Estimates for ideal, clean interfaces

Pb(111) in contact with Ti-terminated TiB2(0001) / estimated r2SCAN+rVV10 (remark: this method has passed no lab check, and failed one on pairs that react) / ideal work of separation: 2.9 J/m²
Fm-3m DyH2(111) on P-62m Pd2Si(10-10) / estimated r2SCAN+rVV10 / ideal work of separation: 2.8 J/m²
film of CrO2(100) on NbAs2(001) / estimated r2SCAN+rVV10 / ideal work of separation: 2.7 J/m²
film of GaSe(0001) [P63/mmc] on Li2ZrF6(10-11) / estimated r2SCAN+rVV10 / ideal work of separation: 0.2 J/m²
film of LiCoO2(10-14) on ThOS(001) / estimated r2SCAN+rVV10 / ideal work of separation: 0.6 J/m²
film of Nb2Se(001) on Ta2O5(111) / estimated r2SCAN+rVV10 (remark: this method failed a lab check: work of separation) / ideal work of separation: 0.7 J/m²
film of Al(100) on SrS2(001) / estimated r2SCAN+rVV10 (remark: this method failed a lab check: work of separation) / ideal work of separation: 1.6 J/m²
P63/mmc Hf(10-10) on Pbcn W2C(010) / estimated r2SCAN+rVV10 / ideal work of separation: 5.6 J/m²